Rough figures, taken from calculations and perturbed at random

Calculations on C on O's site next to Nb on Hf's site in monoclinic HfO2 with approximate HSE06 (remark: C_O–Nb_Hf(+5) may not be converged) yield a complex binding energy for total charge +5 of -0.74 eV.